Approximate values: calculated results with some random noise added.

The entry for F4̄3m CdSe (110) on I4̄2d CuInS₂ (110) records the approximate r2SCAN+rVV10 with HSE06 band edges conduction band offset E_c(CdSe) − E_c(CuInS₂) as about -0.63 eV.
Turning to P4̄m2 CdZnTe₂ (100) [zincblende (110)] on F4̄3m SiGe (110), the approximate r2SCAN+rVV10 with HSE06 band edges conduction band offset E_c(CdZnTe₂) − E_c(SiGe) amounts to -0.4 eV.
With exchange and correlation described by approximate r2SCAN+rVV10 with HSE06 band edges, the conduction band offset E_c(NdBO₃) − E_c(Si₂N₂O) for Pnma NdBO3(101) on Cmc21 Si2N2O(110) (remark: 4f levels left out) is about -1.29 eV.
Result for R3̄c InF₃ (101̄4) on F4̄3m ZnTe (110), approximate r2SCAN+rVV10 with HSE06 band edges level, conduction band offset E_c(InF₃) − E_c(ZnTe): -1.2 eV.
Next is Fm3̄m MgS (100) on Cmc2₁ SrBi₂Ta₂O₉ (100), where approximate r2SCAN+rVV10 with HSE06 band edges puts the conduction band offset E_c(MgS) − E_c(SrBi₂Ta₂O₉) at 1.31 eV.
[approximate r2SCAN+rVV10 with HSE06 band edges] The conduction band offset E_c(CaMg₂As₂) − E_c(Mg₂NF) for P3̄m1 CaMg₂As₂ (101̄1) on I4₁/amd Mg₂NF (001) is -0.40 eV.
For Cm InGa₃N₄ (010) [wurtzite (11-20)] on P4̄m2 Ga₂AsP (001) [zincblende (100)], the conduction band offset E_c(InGa₃N₄) − E_c(Ga₂AsP) at the approximate r2SCAN+rVV10 with HSE06 band edges level of theory is about -0.15 eV.
The approximate r2SCAN+rVV10 with HSE06 band edges conduction band offset E_c(AgInS₂) − E_c(Ca₃PN) for I-42d AgInS2(110) on Pm-3m Ca3PN(110) is -0.78 eV.
